Machine-learning estimates, not calculations

compound	theory	remark	work of separation [J/m²]
Ru7B3(0001) deposited on YOF(0001)	ML-r2SCAN+rVV10	this method failed a lab check: work of separation	1.01
AgMg(110)/α-cristobalite-structured SiO2(111) interface	ML-r2SCAN+rVV10	this method failed a lab check: a work of adhesion's change between two substrates	0.94
Pm-3m Ni3Si(110) on Pm-3n V3Sb(110)	ML-r2SCAN+rVV10	-	6.29
Ta2Ni(110) deposited on LaMg(111)	ML-r2SCAN+rVV10	-	3.14
Pm-3m NbIr3(100) on I41md NbP(001)	ML-r2SCAN+rVV10	-	5.32
Ac(100) deposited on InGaN2(110) [wurtzite (10-10)]	ML-r2SCAN+rVV10	this method failed a lab check: work of separation	2.23
Sr(111)/ZnO(10−10) interface	ML-r2SCAN+rVV10	this method failed a lab check: a work of adhesion's change between two substrates	1.54
Nb3Ge(110) deposited on WSe2(0001)	ML-r2SCAN+rVV10	this method failed a lab check: work of separation	1.05
AgMg(110)/B-terminated MgB2(10−14) interface	ML-r2SCAN+rVV10	this method has passed no lab check, and failed one on pairs that react	1.75
Ba3Nb2O8(0001) deposited on Rb2Te(111)	ML-r2SCAN+rVV10	-	0.73
Pm-3m VTc(111) on Pm-3m TmIn3(111)	ML-r2SCAN+rVV10	-	3.17
LaCu2(0001) deposited on CdSnAs2(110)	ML-r2SCAN+rVV10	this method failed a lab check: work of separation	1.73
V2AlC(0001) deposited on VTc(110)	ML-r2SCAN+rVV10	-	5.53
BaS3(101) deposited on Pr2O2Se(0001)	ML-r2SCAN+rVV10	-	0.8
V5Si3(101) deposited on LaRh2(111)	ML-r2SCAN+rVV10	-	3.6
ZrSi2(021) deposited on hexagonal Co(0001)	ML-r2SCAN+rVV10	-	3.48